# Predictions of a model fitted to DFT for real and hypothetical materials (not simulated directly)

Within ML-DFT-r2SCAN, Ge₂₃Sb₂₄S₅₃ glass (remark: a learned potential made the glass) is found to have a static dielectric constant of 15.

monoclinic NaVWO₆ (space group Cc, no. 9) was studied in ML-DFT-HSE06, where its electronic permittivity equals 4.4.

A (112)-oriented surface of tetragonal Tc₂Ga₅Cu₂ (space group I4/mmm, no. 139) was studied in ML-DFT-r2SCAN, where its work function equals 4.5 eV.

Within ML-r²SCAN+rVV10 with HSE06 band edges, a cubic CsPbBr₃ (100)/tetragonal InGaP₂ (100) [zincblende (110)] junction is found to have a valence offset (film less substrate) of 0.1 eV.

Within ML-DFT-r2SCAN, a (010)-oriented surface of orthorhombic TaRh₃Zn₂ (space group Cmmm, no. 65) is found to have an adsorption energy of NH3 by r2SCAN of -0.8 eV.

Within ML-DFT-r2SCAN, tetragonal Ta₅Re₄Al (space group P422, no. 89) is found to have a formation energy of -0.4 eV per atom.

Fe solute in Ag at 600 K was studied in ML-DFT-r2SCAN, where its free energy of segregation to grain boundaries equals -0.1 eV.

AgPtSe2O8 (space group C2/m) was studied in ML-r²SCAN+rVV10, where its hole mass equals 3 m_e.

(HfO₂)₀.₅₃₆(SiO₂)₀.₄₃₃(P₂O₅)₀.₀₃₁ glass was studied in ML-r²SCAN+rVV10 (remark: a learned potential made the glass), where its Young's modulus equals 92 GPa.

a rutile-type RuO₂ (110)/orthorhombic Y₃GaO₆ (110) junction was studied in ML-r²SCAN+rVV10 (remark: this method failed a lab check), where its work of separation equals 1.4 J/m².

Within ML-DFT-r2SCAN, Fe2HfO5 (space group C2/c) is found to have a bulk modulus of 191 GPa.

A (111̄)-oriented surface of monoclinic CaIr₂O₅ (space group C2/m, no. 12) was studied in ML-DFT-r2SCAN, where its work function equals 4.8 eV.

Within ML-r²SCAN and HSE06, orthorhombic AlCu₂O₂(AsO₄) (space group Pnma, no. 62) is found to have an electronic permittivity of 3.5.

Within ML-r²SCAN+rVV10, amorphous Si75P16Al9 oxide (remark: a learned potential made the glass) is found to have a Young's modulus of 65 GPa.

amorphous Al35Te65 was studied in ML-DFT-HSE06 (remark: a learned potential made the glass), where its estimated gap without tail states equals 1.9 eV.

As₂₁Sb₄Te₇₀Se₅ glass was studied in ML-r²SCAN+D3 (remark: a learned potential made the glass), where its formation energy equals 0.1 eV/atom.

V on Mg's site in MgSO4 (space group Cmcm) was studied in ML-DFT-HSE06 (remark: further charges may be stable), where its transition level above valence band (+1/0) equals 3.1 eV.

orthorhombic LaScO₃ (space group Pnma, no. 62) (at a temperature of 300 K) was studied in ML-DFT-r2SCAN, where its isotopically pure lattice thermal conductivity equals 5 W/(m K).

Within ML-DFT-r2SCAN, monoclinic KGaO₂ (space group C2/c, no. 15) is found to have a static dielectric constant of 8.

Within ML-r²SCAN+rVV10, a hexagonal MoS₂ (0001)/rhombohedral KDyS₂ (101̄1) junction (remark: this method failed a lab check) is found to have a work of separation of 0.2 J/m².

Within ML-DFT-r2SCAN, LuAlO3 (space group P63cm) is found to have a static dielectric constant of 11.

Within ML-DFT-HSE06, a Cl_O center in tetragonal Rb₃GdSc₂O₆ (space group I4̄2d, no. 122) (remark: further charges may be stable) is found to have a transition level above valence band (+1/0) of 4.3 eV.

Within ML-r²SCAN with HSE06 band edges, an As_Zn center in orthorhombic CaZn₂As₂ (space group Iba2, no. 45) (defect formation energy minimized over growth conditions) (remark: further charges may be stable) is found to have a formation energy with Fermi level in mid gap of 1.8 eV.

cubic Mo₃Ga (110) on cubic FeS₂ (100) was studied in ML-r²SCAN+rVV10 with HSE06 band edges (remark: this method failed a lab check), where its electron barrier equals 0.4 eV.